C6H7BrINO4 in P-1 by ML-r2SCAN+rVV10 shifted to the HSE06 gap => zero-frequency electronic refractive index 1.81
manganese(III) oxide in R-3c by ML-r2SCAN shifted to the HSE06 gap => zero-frequency electronic refractive index 2.96